{"formula": "interface of β-Ga1.75Al0.25O3 with β-Al1.25In0.25Ga0.5O3 on β-AlGaO3(010)", "xc": "an ML model of a dielectric-dependent hybrid + SOC", "remark": "this method failed a lab check", "valence band offset (first layer relative to the second layer) [eV]": 0.2}
{"formula": "interface of BaGe0.25Hf0.75O3 with PbTi0.25Hf0.75O3 on La0.5Y0.5Ga0.25Sc0.75O3(001)", "xc": "an ML model of a dielectric-dependent hybrid + SOC", "remark": "this method failed a lab check", "valence band offset (first layer relative to the second layer) [eV]": -1.3}
{"formula": "La0.5Bi0.5Al0.75Sc0.25O3/LaScO3 on PbHf0.5Sn0.5O3(001)", "xc": "an ML model of a dielectric-dependent hybrid + SOC", "remark": "this method failed a lab check", "valence band offset (first layer relative to the second layer) [eV]": 0.3}
{"formula": "Y0.5Bi0.5ScO3/LaAl0.75Lu0.25O3 on LaAl0.75Lu0.25O3(001)", "xc": "an ML model of a dielectric-dependent hybrid + SOC", "remark": "this method failed a lab check", "valence band offset (first layer relative to the second layer) [eV]": 0.9}
{"formula": "interface of β-In0.25Al0.75GaO3 with β-Al0.75In0.5Ga0.75O3 on β-Ga2O3(−201)", "xc": "an ML model of a dielectric-dependent hybrid + SOC", "remark": "this method failed a lab check", "valence band offset (first layer relative to the second layer) [eV]": -0.3}
{"formula": "interface of Ba0.5Pb0.5Hf0.25Sn0.75O3 with Pb0.5Sr0.5ZrO3 on KTaO3(001)", "xc": "an ML model of a dielectric-dependent hybrid + SOC", "remark": "this method failed a lab check", "valence band offset (first layer relative to the second layer) [eV]": -0.7}
{"formula": "interface of Ca0.5Sr0.5SnO3 with SrTiO3 on SrTiO3(001)", "xc": "an ML model of a dielectric-dependent hybrid + SOC", "remark": "this method failed a lab check", "valence band offset (first layer relative to the second layer) [eV]": -1.0}
{"formula": "interface of SrSnO3 with SrSn0.25Zr0.75O3 on Ba0.5Pb0.5Hf0.25Sn0.75O3(001)", "xc": "an ML model of a dielectric-dependent hybrid + SOC", "remark": "this method failed a lab check", "valence band offset (first layer relative to the second layer) [eV]": 0.0}